Q: What does ML-r2SCAN+U shifted to the HSE06 gap give for NiSrRb2F6 (Fm-3m)?
A: The efficiency of an ideal solar cell 0.5 μm thick by direct absorption is 0.0 %.

Task: estimate the ML-r2SCAN+U shifted to the HSE06 gap result for WNi5Cr6Sr3O29 (R-3).
Answer: efficiency of an ideal solar cell 0.5 μm thick by direct absorption 1.5 %

Task: estimate the ML-r2SCAN+rVV10 shifted to the HSE06 gap result for K2CdSiSe4 (Fddd).
Answer: efficiency of an ideal solar cell 0.5 μm thick by direct absorption 1.6 %

Task: estimate the ML-r2SCAN shifted to the HSE06 gap result for CaP9IrPt4 (P1).
Answer: efficiency of an ideal solar cell 0.5 μm thick by direct absorption 18.7 %